Properties predicted by machine learning for known or invented materials (not first-principles results)

At the ML-r2SCANh level, Yb2Si(CN2)4 in I-42m shows an estimated band gap of 1.45 eV.